Estimated by a model fitted to DFT

hexagonal TiB2(0001) covered by rhombohedral Bi(0001) was studied in surrogate r2SCAN+rVV10, where its work of separation (WoS) equals 2.2 J m-2.

Within surrogate r2SCAN+rVV10, cubic InSb(110) covered by orthorhombic SrHfO3(001) is found to have a work of separation (WoS) of 0.65 J m-2.

CsCl-type HoHg(110) covered by AlB2-type YSi2(11-20) was studied in surrogate r2SCAN+rVV10, where its work of separation (WoS) equals 1.88 J m-2.

cubic RuAl(100) covered by AlB2-type YSi2(11-20) was studied in surrogate r2SCAN+rVV10, where its work of separation (WoS) equals 5.21 J m-2.